Estimated by a model fitted to DFT

Calculations on hexagonal BeO(11-20) with an orthorhombic BaPd(010) overlayer with ML-r²SCAN+rVV10 (remark: this method failed a lab check: work of separation) yield an interface separation energy of 0.6 J m⁻². With ML-r²SCAN+rVV10, we obtain for rhombohedral RbYS2(10-11) with a trigonal Li2CeP2(10-11) overlayer an interface separation energy of 0.86 J m⁻². With ML-r²SCAN+rVV10, we obtain for I4/mmm Pt2Si(101) on Fm-3m Au(100) an interface separation energy of 2.39 J m⁻². With ML-r²SCAN+rVV10, we obtain for tetragonal Fe2B(001) with a tetragonal Ta4N5(001) overlayer an interface separation energy of 3.21 J m⁻². With ML-r²SCAN+rVV10, we obtain for cubic Au(111) with a cubic NdCd(110) overlayer an interface separation energy of 2.77 J m⁻². Calculations on orthorhombic Ag3Sn(001) with an orthorhombic Ga(001) overlayer with ML-r²SCAN+rVV10 yield an interface separation energy of 1.2 J m⁻². With ML-r²SCAN+rVV10, we obtain for monoclinic Gd3BiO3(20-1) with a cubic NiSi2(110) overlayer (remark: this method failed a lab check: work of separation) an interface separation energy of 1.79 J m⁻². Calculations on P-3m1 Ta2C(10-10) on R-3m Sr2NBr(0001) with ML-r²SCAN+rVV10 (remark: this method failed a lab check: work of separation) yield an interface separation energy of 0.96 J m⁻². With ML-r²SCAN+rVV10, we obtain for Fm-3m ScSb(100) on Fm-3m Al(100) an interface separation energy of 1.19 J m⁻². Calculations on C2/m Pt3Si(10-1) on C2/m Gd3BiO3(100) with ML-r²SCAN+rVV10 (remark: this method failed a lab check: work of separation) yield an interface separation energy of 2.17 J m⁻². Calculations on cubic NbC(100) with a hexagonal TaB2(10-12) overlayer with ML-r²SCAN+rVV10 yield an interface separation energy of 3.46 J m⁻². Calculations on orthorhombic Cu2GeTe3(101) with a cubic Bi2Ir2O7(111) overlayer with ML-r²SCAN+rVV10 yield an interface separation energy of 1.46 J m⁻².